Output of a DFT surrogate for known or invented materials (not simulated directly).

ML-r²SCAN+rVV10 predicts that ordered Mg₀.₄Cd₀.₆Te₀.₂S₀.₈ (I4̄m2) (at 300 kelvin) has an isotopically pure lattice thermal conductivity of 4.1 W/(m K).

ML-r²SCAN predicts that Cu₂TiSe₃ (C2/m) (at 300 kelvin) has an isotopically pure lattice thermal conductivity of 2.33 W/(m K).

ML-r²SCAN predicts that Ba₂NdSbO₆ (R3̄) (at 300 kelvin) has an isotopically pure lattice thermal conductivity of 1.34 W/(m K).

ML-r²SCAN gives AgGaAl₄S₈ (F4̄3m) (temperature: 300) a directionally averaged lattice thermal conductivity κ_l at 300 K for a monoisotopic composition (Peierls–Boltzmann equation, r2SCAN) of 3.8 W/(m K).